formula	space group	method	resistivity at 300 K [μΩ cm]
Mg$_{3}$NbPt$_{4}$	P4/mmm	ML-DFT-r2SCAN	8
SrNi$_{3}$Ge$_{2}$	P6$_{3}$/mmc	ML-DFT-r2SCAN	13